Estimates, from a fitted model

Columns: ML-estimated characteristic Debye temperature [kelvins]; ML-estimated coefficient of linear thermal expansion [ppm/K]
Cr6Co6Sb: 430 11.8
Gd2SrFe2O7: 440 10.4
Sn5Fe12Al24Sr3Ba: 390 13.6
TaMoSi (space group Ima2): 420 7.4
Zn9Co2Ba: 300 17.1
EuFe2O4: 410 8.8
NbAl4Co: 510 11.0
FeNiBaP2: 350 12.5
Co3Na3Te2F21: 280 25.8
Hg2Ba: 130 24.9
IrYSb2 (space group Immm, no. 71): 240 11.6
Mn2.54Fe0.46Sn: 300 18.7
NbTl3S4: 130 23.1
Ca4P2S: 390 14.8
BrO13RuTe2Zr2: 360 5.8
S3Tl2: 140 20.7
GaSb0.33As0.67: 310 6.4
EuMnAsO: 260 15.1
Tl5Gd3: 150 18.6
PdNi2Al2: 390 13.0
HfNaSN: 380 13.1
NaAg13: 220 20.5
Ti2Ag5Si6: 370 13.2
Ti2InC0.89N0.11: 520 9.3